Predictions of a model fitted to DFT for real and hypothetical materials (not first-principles results).

When amorphous In0.7Al0.3O1.5 on InSb is calculated with ML-r2SCAN with hybrid band edges (remark: a learned potential made the glass; this method failed a lab check), the electron tunneling barrier is 0.7 eV. When the a-Ge0.6Sm0.4O1.46N0.16–InP interface is calculated with ML-r2SCAN with hybrid band edges (remark: a learned potential made the glass; this method failed a lab check; 4f levels left out), the electron tunneling barrier is 1.8 eV. When the a-Al0.6B0.4O1.5–ML WS2 interface is calculated with ML-r2SCAN with hybrid band edges (remark: a learned potential made the glass; this method failed a lab check), the electron tunneling barrier is 2.3 eV. When the a-Hf0.7Sn0.3O2–GaN interface is calculated with ML-r2SCAN with hybrid band edges (remark: a learned potential made the glass; this method failed a lab check), the electron tunneling barrier is 0.6 eV. When the a-Be0.9Ti0.1O1.1–GaN interface is calculated with ML-r2SCAN with hybrid band edges (remark: a learned potential made the glass; this method failed a lab check), the electron tunneling barrier is 2.0 eV. When the a-Gd0.8Si0.2O1.6–GaN interface is calculated with ML-r2SCAN with hybrid band edges (remark: a learned potential made the glass; this method failed a lab check), the electron tunneling barrier is 2.1 eV. We ran ML-r2SCAN with hybrid band edges on the a-La0.6Sc0.4O1.5–ML MoSe2 interface (remark: a learned potential made the glass; this method failed a lab check) and found that its electron tunneling barrier is 3.3 eV. When amorphous Hf0.8Si0.2O2 on Ge is calculated with ML-r2SCAN with hybrid band edges (remark: a learned potential made the glass; this method failed a lab check), the electron tunneling barrier is 3.0 eV.